Machine-learning estimates, not calculations

Within estimated r2SCAN+rVV10, Fm-3m Ni(110) on Cmc21 Ag5SbS4(110) (remark: this method failed a lab check: work of separation) is found to have an ideal work of separation (W_sep) of 2.46 J/m^2.
the C40 NbGe₂ (101̄0)/orthorhombic LaAsTe (001) interface was studied in estimated r2SCAN+rVV10 (remark: this method failed a lab check: work of separation), where its ideal work of separation (W_sep) equals 1.36 J/m^2.
Within estimated r2SCAN+rVV10, Im-3m Cr(100) on Pm-3m FeRh(100) is found to have an ideal work of separation (W_sep) of 5.39 J/m^2.
Within estimated r2SCAN+rVV10, I4/m Zr5Te4(100) on Fd-3m La2Hf2O7(110) (remark: this method failed a lab check: work of separation) is found to have an ideal work of separation (W_sep) of 1.1 J/m^2.
Within estimated r2SCAN+rVV10, Cmcm CaAg(001) on C2/m NbTe2(20-1) is found to have an ideal work of separation (W_sep) of 1.34 J/m^2.
the fcc Rh (110)/tetragonal NbTe₄ (110) interface was studied in estimated r2SCAN+rVV10, where its ideal work of separation (W_sep) equals 2.64 J/m^2.
Within estimated r2SCAN+rVV10, the K (110)/Ga-terminated Ti₂GaC (0001) interface (remark: this method has passed no lab check, and failed one on pairs that react) is found to have a separation work of 0.89 J/m^2.
the orthorhombic TiSi (210)/zircon-type CaCrO₄ (110) interface was studied in estimated r2SCAN+rVV10 (remark: this method failed a lab check: work of separation), where its ideal work of separation (W_sep) equals 1.13 J/m^2.